Predictions of a model fitted to DFT for materials that may not exist (not simulated directly)

compound & symmetry & case & functional & remark & result \\
\hline
Zr$_{6}$FeAl$_{2}$/6H-SiC (000$\bar{1}$) contact & - & - & ML-r2SCAN with HSE06 band edges & this method failed a lab check & φ$_{Bn}$ 1.07 eV \\
Rh$_{3}$Pd on an a-ZrO$_{2}$ substrate & - & - & ML-r2SCAN meta-GGA & a learned potential made the glass; this method failed a lab check & eWF 4.79 eV \\
(213)-oriented Ca1 Mg1 Sr1 surface & #107 & - & ML-r2SCAN meta-GGA & - & vacuum work function 2.82 eV \\
amorphous Si23Sb5Te57Se15 & - & - & an ML model of a learned potential & - & specific mass 4.43 g/cm3 \\
(11$\bar{3}$)-oriented As1 O7 P2 Rb1 surface & #2 & - & ML-r2SCAN meta-GGA & - & ionisation energy 7.08 eV \\
PbNb2Te4 & R3m & - & ML-r2SCAN+rVV10 & - & E$_{form}$ -0.45 eV atom⁻¹ \\
amorphous Y0.9Ti0.1O1.13N0.28 on GaN & - & - & ML-r2SCAN with hybrid band edges & a learned potential made the glass; this method failed a lab check & ΔE$_{c}$ (Y$_{0.9}$Ti$_{0.1}$O$_{1.13}$N$_{0.28}$ minus GaN) 1.16 eV \\
Sc15Fe3Ni3Sb3Pt8 & P3 & - & ML-r2SCAN meta-GGA & - & estimated VBM–CBM gap 0.00 eV \\
MoNi$_{3}$/Ge (110) contact & - & - & ML-r2SCAN with HSE06 band edges & this method failed a lab check & φ$_{Bn}$ 0.54 eV \\
Y2Ga4CoIrPt4 & P1 & - & ML-r2SCAN meta-GGA & - & shear elastic modulus 42.0 GPa \\
(100)-oriented Cu3 La1 surface & #62 & - & ML-RPBE & - & DFT (RPBE) adsorption energy for H* -0.42 eV \\
Pd dissolved in Al at 550 K & - & - & ML-r2SCAN meta-GGA & - & free energy change per solute atom on segregation from the bulk to grain boundaries -0.38 eV \\
Mn1 P1 Ru1 Ti1 & #216 & - & ML-HSE06 hybrid DFT & - & clamped-ion dielectric permittivity ε(∞) 21.2 \\
P4/nmm PrSF (001)/I4/mmm BaO$_{2}$ (001) & - & - & ML-r2SCAN+rVV10 & this method failed a lab check & work of separation 0.43 J m⁻² \\
Ca1 Pd4 Rh2 & #139 & - & ML-r2SCAN meta-GGA & - & Drude plasma frequency 4.25 eV \\
F1 H2 Nd1 O2 & #11 & - & ML-r2SCAN+rVV10 & - & valence-band hole effective mass 2.11 m_e \\
amorphous Si67B15Al13Zr5 oxynitride with 22% N & - & - & ML-r2SCAN with HSE06's shift & a learned potential made the glass; this method failed a lab check & estimated optical band gap (Tauc) 4.84 eV \\
K3Na3Mo2O10 & P21 & - & ML-r2SCAN+U & - & valence-band hole effective mass 30.9 m_e \\
melt-quenched amorphous Ga$_{15}$As$_{14}$Sb$_{9}$S$_{62}$ (at.%) & - & - & ML-HSE06 hybrid DFT & a learned potential made the glass & estimated E$_{gap}$ (excl. tail states) 2.38 eV \\
Ca1 Cd1 Cl2 H4 Sr1 & #107 & - & ML-HSE06 hybrid DFT & - & estimated VBM–CBM gap 3.54 eV \\
NiIr3 & C2/m & (100) surface & ML-r2SCAN meta-GGA & - & vacuum work function 5.22 eV \\
(100)-oriented Pd1 S2 surface & #205 & - & ML-RPBE & - & DFT (RPBE) adsorption energy for H* 0.25 eV \\
Sr2HfS4 & I4/mmm & - & ML-r2SCANh & - & estimated VBM–CBM gap 1.67 eV \\
Li1 O16 Sr7 & #107 & - & ML-DFT (PBEsol) & - & estimated VBM–CBM gap 0.00 eV \\